Ba3Ga2Zn4 (C2/m, No. 12) by ML-r²SCAN -> real permittivity ε′ at 633 nm -6.0
SrMg4ScAu2 (I4/mmm, No. 139) by ML-r²SCAN -> real permittivity ε′ at 633 nm -10.0
CaLaFe2 (Fm-3m, No. 225) by ML-r²SCAN -> real permittivity ε′ at 633 nm -1.2
CrAuPd5 (R3m, No. 160) by ML-r²SCAN -> real permittivity ε′ at 633 nm -10.0